Surrogate-model predictions

Crystal, Space group, Case, Functional, Result
beta-Ga2O3, C2/m, As on O's site next to interstitial O, ML-HSE06, "binding energy ((As_O–Oᵢ) (q = +4) from As_O (q = +3) + Oᵢ (q = +1), energy released on pairing) 2.15 eV"
monoclinic ZrO₂, -, nearest-neighbor Sc_Zr–Feᵢ pair, estimated HSE06, "binding energy (neutral defects, energy released on pairing) 3.58 eV"
wurtzite AlN, "P6₃mc, no. 186", nearest-neighbor Li_Al–Ta_Al pair, surrogate HSE06, "binding energy ((Li_Al–Ta_Al) (q = +2) from Li_Al (q = 0) + Ta_Al (q = +2), energy released on pairing) 0.52 eV"
rhombohedral LaAlO₃, "R3̄c, no. 167", nearest-neighbor Nb_La–Liᵢ pair, ML-HSE06, "binding energy (neutral defects, energy released on pairing) 0.94 eV"